tungsten silver boride (WAgB) (Cmcm, #63)
functional: ML-r2SCAN
modulus of rigidity (G): 102 GPa